Surrogate-model predictions

TiAl(101)–Ta2C(01−11) interface
functional: estimated r²SCAN+rVV10
remark: this method has passed no lab check, and failed one on pairs that react
interfacial cleavage energy: 3.86 J/m^2

P4/mmm NbRu(110) on I4/mcm Co2B(110)
functional: estimated r²SCAN+rVV10
work of separation (WoS): 5.54 J/m^2

AgMg(110)–V-terminated SrVO3(001) interface
functional: estimated r²SCAN+rVV10
remark: this method has passed no lab check, and failed one on pairs that react
interfacial cleavage energy: 1.34 J/m^2

hexagonal Ti2AlC(0001)/orthorhombic CoB(110) stack
functional: estimated r²SCAN+rVV10
work of separation (WoS): 5.36 J/m^2

hexagonal Pm(0001)/hexagonal ZrB2(10-11) stack
functional: estimated r²SCAN+rVV10
work of separation (WoS): 2.88 J/m^2

I4/mmm Pt2Si(100) on I4/mmm In(001)
functional: estimated r²SCAN+rVV10
work of separation (WoS): 2.27 J/m^2

F-43m InSb(111)A on Fm-3m Na2S(111)
functional: estimated r²SCAN+rVV10
work of separation (WoS): 0.7 J/m^2

Cmcm ScSi(111) on I4/mmm Hf3Te2(001)
functional: estimated r²SCAN+rVV10
work of separation (WoS): 0.6 J/m^2

Pa-3 CoS2(100) on I-4 Cu2ZnSnS4(100)
functional: estimated r²SCAN+rVV10
remark: this method failed a lab check: work of separation
work of separation (WoS): 0.57 J/m^2

tetragonal SnO2(100)/orthorhombic LiC(011) stack
functional: estimated r²SCAN+rVV10
work of separation (WoS): 0.82 J/m^2

Pnma Sb2S3(100) on Pm-3m K3OI(100)
functional: estimated r²SCAN+rVV10
work of separation (WoS): 0.79 J/m^2

I4/mmm TaNi2(110) on P63/mmc Sm(0001)
functional: estimated r²SCAN+rVV10
work of separation (WoS): 3.3 J/m^2

orthorhombic HfTe5(010)/cubic CdF2(111) stack
functional: estimated r²SCAN+rVV10
remark: this method failed a lab check: work of separation
work of separation (WoS): 0.29 J/m^2

tetragonal Y2BiO2(001)/cubic LiF(100) stack
functional: estimated r²SCAN+rVV10
remark: this method failed a lab check: work of separation
work of separation (WoS): 0.84 J/m^2

P63mc PbI2(0001) on Fm-3m ThO2(111)
functional: estimated r²SCAN+rVV10
work of separation (WoS): 0.29 J/m^2

Pm-3m Ni3Si(100) on F-43m BAs(100)
functional: estimated r²SCAN+rVV10
remark: this method failed a lab check: work of separation
work of separation (WoS): 4.03 J/m^2